Surrogate-model predictions

With ML-estimated r2SCAN+rVV10, we obtain for rhombohedral TlBiTe2(0001)/rhombohedral ZnTiO3(0001) an ideal work of separation of 0.37 J m⁻².
With ML-estimated r2SCAN+rVV10, we obtain for orthorhombic PdSi(011)/hexagonal Li3P(10-10) (remark: this method failed a lab check: work of separation) an ideal work of separation of 1.21 J m⁻².
With ML-estimated r2SCAN+rVV10, we obtain for Pm-3m Ni3Si(110) on Pnnm Ti2Se(110) an ideal work of separation of 4.47 J m⁻².
Calculations on Fm-3m Cu(111) on P-62m Pd2Ge(10-10) with ML-estimated r2SCAN+rVV10 yield an ideal work of separation of 2.92 J m⁻².
Calculations on α-Mg3Sb2(0001)/orthorhombic Cs2S3(110) with ML-estimated r2SCAN+rVV10 yield an ideal work of separation of 0.52 J m⁻².
Calculations on fcc Pb(100)/tetragonal LiOH(001) with ML-estimated r2SCAN+rVV10 (remark: this method failed a lab check: work of separation) yield an ideal work of separation of 0.33 J m⁻².
With ML-estimated r2SCAN+rVV10, we obtain for a Pd(111) coating on SnO2(101) (rutile type) (remark: this method failed a lab check: a work of adhesion's change between two substrates) an ideal work of separation of 1.75 J m⁻².
Calculations on tetragonal TiAl(001)/fluorite-type DyH2(110) with ML-estimated r2SCAN+rVV10 yield an ideal work of separation of 2.13 J m⁻².
With ML-estimated r2SCAN+rVV10, we obtain for rhombohedral Ni3Se2(10-11)/hexagonal SrIn2P2(0001) (remark: this method failed a lab check: work of separation) an ideal work of separation of 1.33 J m⁻².
Calculations on I41/amd Sn(110) on R-3m KSmS2(10-11) with ML-estimated r2SCAN+rVV10 (remark: this method failed a lab check: work of separation) yield an ideal work of separation of 0.49 J m⁻².
Calculations on trigonal TiSe2(0001)/monoclinic NdSe2(100) with ML-estimated r2SCAN+rVV10 (remark: this method failed a lab check: work of separation) yield an ideal work of separation of 0.37 J m⁻².
Calculations on fcc Co(111)/orthorhombic PtGe2(101) with ML-estimated r2SCAN+rVV10 yield an ideal work of separation of 2.94 J m⁻².
With ML-estimated r2SCAN+rVV10, we obtain for cubic Laves phase ZrW2(100)/trigonal Ta2C(01-11) an ideal work of separation of 4.45 J m⁻².
With ML-estimated r2SCAN+rVV10, we obtain for rhombohedral Ni3S2(10-11)/cubic SrO(100) (remark: this method failed a lab check: work of separation) an ideal work of separation of 0.82 J m⁻².
Calculations on rhombohedral Ti5Al2C3(0001)/tetragonal Cu2HgSiTe4(103) with ML-estimated r2SCAN+rVV10 (remark: this method failed a lab check: work of separation) yield an ideal work of separation of 3.02 J m⁻².
Calculations on Cmcm VB(111) on I41/amd Mo2N(001) with ML-estimated r2SCAN+rVV10 yield an ideal work of separation of 4.28 J m⁻².
Calculations on an Os(0001) coating on HfSi2(111) (C49 type) with ML-estimated r2SCAN+rVV10 (remark: this method has passed no lab check, and failed one on pairs that react) yield an ideal work of separation of 4.47 J m⁻².
Calculations on Fd-3m ZnGa2O4(100) on Pnnm CaCl2(010) with ML-estimated r2SCAN+rVV10 yield an ideal work of separation of 1.26 J m⁻².
Calculations on cubic RuAl(110)/hexagonal LaCu2(10-11) with ML-estimated r2SCAN+rVV10 yield an ideal work of separation of 3.07 J m⁻².
With ML-estimated r2SCAN+rVV10, we obtain for hexagonal Nb2GaC(0001)/monoclinic NbAs2(10-1) an ideal work of separation of 3.32 J m⁻².
With ML-estimated r2SCAN+rVV10, we obtain for RuAl(110) on KMgF3(110) (cubic perovskite structure) (remark: this method failed a lab check: a work of adhesion's change between two substrates) an ideal work of separation of 0.56 J m⁻².
With ML-estimated r2SCAN+rVV10, we obtain for fluorite-type HgF2(110)/cubic Si(100) an ideal work of separation of 4.18 J m⁻².
With ML-estimated r2SCAN+rVV10, we obtain for tetragonal Sr2TiO4(001)/tetragonal GeO2(100) an ideal work of separation of 0.55 J m⁻².
With ML-estimated r2SCAN+rVV10, we obtain for fcc Au(110)/orthorhombic Ag2O3(110) (remark: this method failed a lab check: work of separation) an ideal work of separation of 2.24 J m⁻².
Calculations on Pm-3m YZn(110) on R32 Ni3Se2(01-12) with ML-estimated r2SCAN+rVV10 yield an ideal work of separation of 2.18 J m⁻².
With ML-estimated r2SCAN+rVV10, we obtain for cubic LaZn(110)/cubic CeO2(110) (remark: this method failed a lab check: work of separation) an ideal work of separation of 2.81 J m⁻².
With ML-estimated r2SCAN+rVV10, we obtain for CrB-type NiB(111)/orthorhombic Ag3PSe4(010) (remark: this method failed a lab check: work of separation) an ideal work of separation of 0.94 J m⁻².
Calculations on orthorhombic ScSi(010)/rhombohedral RbLuSe2(10-14) with ML-estimated r2SCAN+rVV10 (remark: this method failed a lab check: work of separation) yield an ideal work of separation of 0.95 J m⁻².
With ML-estimated r2SCAN+rVV10, we obtain for cubic Laves phase NdPt2(110)/cubic Fe(100) an ideal work of separation of 3.3 J m⁻².
Calculations on antifluorite K2Te(110)/cubic MgTe2(110) with ML-estimated r2SCAN+rVV10 yield an ideal work of separation of 0.42 J m⁻².
With ML-estimated r2SCAN+rVV10, we obtain for α-Ta(111)/cubic SrHg(110) an ideal work of separation of 2.11 J m⁻².
Calculations on P63/mmc Ti2AlN(0001) on Fm-3m Ir(110) with ML-estimated r2SCAN+rVV10 yield an ideal work of separation of 6.35 J m⁻².